Machine-learning estimates, not calculations

formula  functional  remark  work of separation [J/m²]
film of cubic Pd3Sn(110) on body-centered cubic Nb(100)  ML-estimated r2SCAN+rVV10  -  4.15
film of tetragonal Ti3Ge(101) on rhombohedral B6P(01-12)  ML-estimated r2SCAN+rVV10  this method failed a lab check: work of separation  3.81
film of cubic ErSb(100) on fcc Cu(110)  ML-estimated r2SCAN+rVV10  -  1.94
I41/amd WB(112) on Cmcm NbB(111)  ML-estimated r2SCAN+rVV10  -  5.1
film of tetragonal SnO(001) on orthorhombic Y3TaO7(010)  ML-estimated r2SCAN+rVV10  -  0.56
film of hexagonal MoP(10-10) on rhombohedral Ga3PO7(11-20)  ML-estimated r2SCAN+rVV10  this method failed a lab check: work of separation  1.75
film of cubic HfC(100) on cubic Mg2Sn(110)  ML-estimated r2SCAN+rVV10  this method failed a lab check: work of separation  1.36
film of tetragonal Pt2Si(100) on rhombohedral KLaO2(0001)  ML-estimated r2SCAN+rVV10  this method failed a lab check: work of separation  0.53
film of hexagonal LaCu2(10-10) on Mn5Si3-type Ti5Si3(0001)  ML-estimated r2SCAN+rVV10  -  3.32
film of hexagonal Mg(0001) on tetragonal Zr3Te(101)  ML-estimated r2SCAN+rVV10  -  1.61
film of hexagonal NbN(10-11) on rhombohedral RbDyO2(10-11)  ML-estimated r2SCAN+rVV10  this method failed a lab check: work of separation  1.54
Fd-3m MgCu2(100) on Pm-3n V3Sb(111)  ML-estimated r2SCAN+rVV10  -  3.08
film of cubic CsAu(100) on rhombohedral LiRhO2(10-14)  ML-estimated r2SCAN+rVV10  -  0.76
film of cubic Ir(110) on tetragonal ZnGa2Se4(001)  ML-estimated r2SCAN+rVV10  this method failed a lab check: work of separation  2.84
film of Ir(111) on rutile-type IrO2(110)  ML-estimated r2SCAN+rVV10  this method has passed no lab check, and failed one on pairs that react  2.35
film of trigonal HfTe2(0001) on monoclinic HfS3(001)  ML-estimated r2SCAN+rVV10  this method failed a lab check: work of separation  0.28
film of cubic HoTl(110) on orthorhombic Pt3Ge2(100)  ML-estimated r2SCAN+rVV10  -  3.31
film of tetragonal Co2B(110) on body-centered cubic Na(110)  ML-estimated r2SCAN+rVV10  -  1.8
P21/c Pt5Se4(001) on P-6m2 LiPd(10-10)  ML-estimated r2SCAN+rVV10  -  2.08
Fm-3m Pt(100) on P4/mmm FePt(001)  ML-estimated r2SCAN+rVV10  -  6.58
Cmcm SrSn(010) on P42/mnm CrO2(100)  ML-estimated r2SCAN+rVV10  -  2.07
film of rhombohedral PdCoO2(0001) on TiSi2(010) (Cmcm)  ML-estimated r2SCAN+rVV10  -  5.28
Pm-3m LaZn(110) on P6/mmm YB2(10-10)  ML-estimated r2SCAN+rVV10  -  3.83
film of tetragonal Nb21S8(100) on B2 SmRh(100)  ML-estimated r2SCAN+rVV10  -  3.66